Estimated by a model fitted to DFT

sphalerite ZnSe, Cd at a site normally held by Zn and Cd substituting for Zn on neighbouring sites
functional: estimated HSE06
binding energy of the 0 complex: 0.05 eV

wurtzite GaN (space group P63mc), complex of an iron atom occupying a gallium site and tantalum in place of one gallium atom
functional: ML-predicted HSE06
remark: shallow levels aren't counted
+2/+1 charge-state transition energy above the VBM: 1.73 eV

bixbyite Y2O3, substitutional F on the O site and the Ga_O substitutional defect on neighbouring sites
functional: ML-predicted HSE06
remark: shallow levels aren't counted
energy of the 0/-2 transition above the valence band top: 5.12 eV

2H-WS2 (space group P63/mmc), nearest-neighbour pair of N at an interstitial site and Re at a site normally held by W
functional: surrogate HSE06
remark: shallow levels aren't counted
transition level for +1/0 relative to the VBM: 0.25 eV

ZrSiO4 (space group I41/amd), As on the O sublattice with W occupying one Si site as its nearest neighbour
functional: surrogate HSE06
E_B (neutral): 2.69 eV

alpha-Al2O3 (space group R-3c), nearest-neighbor pair of a N_O substitution and Ga at an Al site
functional: surrogate HSE06
complex binding energy for total charge +1: 0.21 eV

4H-SiC, complex of Au at a Si site and Ga in place of one Si atom
functional: ML-HSE06
energy gain upon Au_Si(0) + Ga_Si(0) → Au_Si–Ga_Si(0): 0.44 eV

GaP, Si substituting Ga and migrating via a Ga vacancy carrying total charge -2, zinc-blende
functional: surrogate r2SCAN
long-range migration barrier: 2.58 eV

monoclinic ZrO2, one Sn atom in place of a host Zr atom directly beside Cd at a site normally held by Zr
functional: surrogate HSE06
remark: shallow levels aren't counted
ε(-2/-4) above the valence band maximum: 4.49 eV

Si-I, single Al atom replacing Si as a nearest neighbour of one Bi atom in place of a host Si atom
functional: estimated HSE06
neutral complex dissociation energy: 1.78 eV

cuprite Cu2O, complex of Be at a Cu site and a K_i interstitial
functional: ML-predicted HSE06
complex binding energy with E_F at the conduction band's bottom: -0.91 eV

SrTiO3, interstitially diffusing Al with charge +1, tetragonal
functional: ML-predicted r2SCAN
kinetic barrier to long-range diffusion: 1.47 eV

bixbyite In2O3, nearest-neighbor pair of a Ni_i interstitial and gallium substituting for indium
functional: ML-predicted HSE06
remark: shallow levels aren't counted
thermodynamic charge transition level (+2/+1) from the valence band: 2.11 eV

polar orthorhombic HfO2, complex of substitutional Re on the Hf sublattice and W replacing a Hf atom
functional: ML-predicted HSE06
energy released by the reaction Re_Hf(0) + W_Hf(0) → Re_Hf–W_Hf(0): 0.25 eV

hafnon, HfSiO4, Sr on Hf's site next to Ti on Hf's site
functional: ML-predicted HSE06
charge-neutral pair binding energy: 0.49 eV

zinc-blende GaAs (space group F-43m), Be at a site normally held by Ga directly beside P at a site normally held by Ga
functional: ML-estimated HSE06
binding energy (positive if they attract) (Be_Ga(-1) + P_Ga(+1) → Be_Ga–P_Ga(0)): 0.31 eV